ML-r2SCAN+rVV10 gives C13H11FO3Se (P-1) a hole effective mass of 8 mₑ.
ML-r2SCAN+U gives SrSm2CoO5 (Immm) a hole effective mass of 4 mₑ.
ML-r2SCAN+rVV10 predicts that PdTa2O7 (Pnna) has a hole effective mass of 3 mₑ.
ML-r2SCAN+rVV10 predicts that RbNaBeCl$_4$ (I$\bar{4}$m2) has a hole effective mass of 2.9 mₑ.
ML-r2SCAN+rVV10 gives NH$_5$FO$_4$PBa (P2$_1$2$_1$2$_1$) a hole effective mass of 11 mₑ.
ML-r2SCAN+U gives ZnCuF$_4$ (P$\bar{1}$) a hole effective mass of 12 mₑ.
ML-r2SCAN+rVV10 gives CuInI$_2$Te$_2$ (P1) a hole effective mass of 1.0 mₑ.
ML-r2SCAN gives KSrF$_4$ (P3$_1$) a hole effective mass of 19 mₑ.
ML-r2SCAN+rVV10, without spin-orbit coupling, averaged at 300 K, over all directions gives Hf$_3$Mn$_2$GeS$_9$ (R$\bar{3}$m) an avg. m$_h$* of 1.3 mₑ.
ML-r2SCAN gives Sr(IO$_3$)$_2$ (P$\bar{1}$) a hole effective mass of 5 mₑ.
ML-r2SCAN+rVV10 predicts that Ir$_2$BrF$_5$ (Amm2) has a hole effective mass of 1.6 mₑ.
ML-r2SCAN predicts that GdCuCr$_4$S$_8$ (F$\bar{4}$3m) has a hole effective mass of 3.1 mₑ.
ML-r2SCAN gives LiLu$_2$AgO$_4$ (P$\bar{3}$m1) a hole effective mass of 2.4 mₑ.
ML-r2SCAN gives NaBiCdO$_4$ (P2$_1$/m) a hole effective mass of 4 mₑ.
ML-r2SCAN+rVV10 predicts that FrNa3Br8 (P-3m1) has a hole effective mass of 3.0 mₑ.
ML-r2SCAN+rVV10 predicts that GaRhBr$_6$ (P2/m) has a hole effective mass of 2.9 mₑ.